Q: What does an ML model of the study of adsorption in HSE06+D4 (starting from r²SCAN+rVV10's structures) give for the (023) surface of Na2Co5O10 in P-1?
A: The H adsorption energy (HSE06+D4) is -2.00 eV.

Q: What does ML-r²SCAN+rVV10 give for TaSi2 (11−21) covered by Al3Sc (111) (remark: this method failed a lab check)?
A: The ideal work of separation (W_sep) is 2.80 J m-2.

Q: What does ML-r²SCAN with HSE06 band edges give for AuSn on ZnTe(110) (remark: this method failed a lab check)?
A: The Ec − EF at the interface is 1.22 eV.

Task: estimate the ML-r²SCAN+rVV10 result for As2 Ca2 S1 Sr2 in No. 139.
Answer: effective mass (holes) 0.70 m_0

Q: What does ML-HSE06 give for Cs2V2O5 in C2/m?
A: The estimated bandgap energy is 2.80 eV.

Task: estimate the ML-r²SCAN+U on a learned potential's paths result for O diffusing interstitially in Mg2 O4 P1 in No. 141 (ion charge: -2, path: the easiest).
Answer: migration barrier Em 0.42 eV

Q: What does ML-r²SCAN+rVV10 give for amorphous Se88Sb5As4Hf3 (remark: a learned potential made the glass)?
A: The density is 4.47 g/cm3.

Q: What does ML-r²SCAN+rVV10 on a learned potential's paths give for Ba vacancy migration in Al1 Ba1 Bi1 Se4 in No. 12 (ion charge: 2, path: the easiest)?
A: The migration barrier Em is 1.03 eV.

Task: estimate the ML-HSE06 result for an O antisite on the S site in O1 S1 Zr1 in No. 12 (remark: further charges may be stable).
Answer: transition level ε(+/0) measured from the VBM 0.15 eV

Task: estimate the ML-r²SCAN result for amorphous Ta0.89Nb0.11O1.38N0.74 (remark: a learned potential made the glass).
Answer: zero-frequency dielectric constant 24.8

Q: What does ML-DD-RSH-CAM give for an Ag antisite on the Sc site in Ag1 S2 Sc1 in No. 122 (remark: further charges may be stable)?
A: The transition level ε(0/-) measured from the VBM is 1.04 eV.

Q: What does ML-r²SCAN+rVV10 with HSE06 band edges give for a Pt (111)/cubic La2O3 (110) Schottky contact (remark: this method failed a lab check)?
A: The Ec − EF at the interface is 2.65 eV.